Estimates from a network trained on simulations for possibly hypothetical materials (not simulated directly)

With ML-r2SCAN+rVV10 and r2SCAN, we obtain for BaScAgS3 (P21/m) a hole polaron mass of 1.44 m_e. Calculations on SnMgAg₂S₄ (I4̄2m) with ML-r²SCAN yield a hole polaron mass of 1.15 m_e.